Neural-network predictions for real and hypothetical materials

Calculations on orthorhombic Y3Co2Si3 [Cmcm, orthorhombic] with ML-r2SCAN meta-GGA yield a predicted band gap of 0.00 eV.

Calculations on monoclinic PdSeO4 [C2/c, monoclinic] with ML-r2SCAN meta-GGA yield a predicted band gap of 1.67 eV.

Calculations on orthorhombic PbSc2O4 [Pnma, orthorhombic] with ML-r²SCANh yield an electronic permittivity of 5.35.

Calculations on monoclinic Al4InCNO8 [C2/c, monoclinic] with ML-r²SCAN, with HSE06's ε∞ yield a static dielectric constant of 8.9.

With ML-r2SCAN meta-GGA, we obtain for triclinic Bi6YNb3O18 [P1, triclinic] a mean electron effective mass of 1.25 m_e.

Calculations on the In0.25Ga0.75As0.1875Sb0.8125/AlAs0.125Sb0.875 interface, strained to Al0.9375Ga0.0625Sb (001) with ML-HSE06 + SOC (remark: this method failed a lab check) yield a hole barrier from the first layer into the second of 0.44 eV.

Calculations on a neutral V_O center in cubic O [Fd-3m, cubic] (O-rich) with ML-r2SCAN meta-GGA yield a formation energy of 1.64 eV.

Calculations on a-Hf0.4La0.27Ti0.23Al0.1O1.81 with ML-r2SCAN meta-GGA (remark: a learned potential made the glass) yield a static dielectric constant of 21.1.

Calculations on the (11-21) surface plane of hexagonal LaCuIn [P-62m, hexagonal] with ML-r2SCAN meta-GGA yield an adsorption energy of H by r2SCAN of -0.88 eV.

With ML-HSE06 hybrid DFT, we obtain for a-Ga0.15As0.15Te0.7 (remark: a learned potential made the glass) a predicted gap without tail states of 1.29 eV.

Calculations on Co hopping between interstitial positions in monoclinic CoAs2 [C2/c, monoclinic] (path: the easiest) with ML-r²SCAN on a learned potential's paths yield a migration barrier of 1.10 eV.

Calculations on the AlN/In0.3125Al0.25Ga0.4375N interface, strained to GaN (0001) with ML-HSE06 + SOC (remark: this method failed a lab check) yield an electron barrier from the first layer into the second of -1.58 eV.

Calculations on orthorhombic Fe2Se3 [Imm2, orthorhombic] with ML-r²SCAN+rVV10 yield a mean linear thermal expansion at 300 K of 10.0 ppm/K.

Calculations on orthorhombic SrAu2SnTe4 [I222, orthorhombic] with ML-r²SCAN+rVV10 (remark: without LO-TO splitting) yield a highest zone-center phonon frequency of 194 cm-1.

Calculations on amorphous Hf64Zr26Si10 oxide with ML-r²SCAN with HSE06's shift (remark: a learned potential made the glass; this method failed a lab check) yield a predicted Tauc gap of 5.36 eV.

With ML-r²SCAN+rVV10, we obtain for a Sn(100)/PtCoO2(11−20) stack (remark: this method failed a lab check) a work of separation of 1.75 J/m².

Calculations on the Pd(111)–monolayer MoSi2N4 interface with ML-r²SCAN+rVV10 with HSE06 band edges (remark: this method failed a lab check) yield an electron barrier of 0.70 eV.

Calculations on LiLa3Si2O8F2 [C2/c] with ML-r2SCAN meta-GGA yield a static dielectric constant of 16.1.

Calculations on amorphous 82.3SiO2–13.5CaO–4.2In2O3 (mol%) with ML-r²SCAN with HSE06's shift (remark: a learned potential made the glass; this method failed a lab check) yield a predicted Tauc gap of 5.53 eV.

Calculations on tetragonal NdF2As2 [I4/mmm, tetragonal] with ML-r2SCAN meta-GGA yield a plasma frequency of 4.94 eV.

With ML-r2SCAN meta-GGA, we obtain for the (101) surface plane of monoclinic YAlCu2SiSe6 [P2_1, monoclinic] (from the bulk band edges) an ionization energy of 5.46 eV.

Calculations on a-Si0.56Al0.23Sr0.21O1.68 with ML-r²SCAN with HSE06's shift (remark: a learned potential made the glass; this method failed a lab check) yield a predicted Tauc gap of 6.45 eV.

With ML-r²SCAN+rVV10, we obtain for the VS2–monolayer ZrS3 interface a unrelaxed work of separation of 0.29 J/m².

Calculations on the (11-20) surface plane of rhombohedral Al3RhS6 [R3, rhombohedral] with ML-r2SCAN meta-GGA yield an ionization energy of 6.21 eV.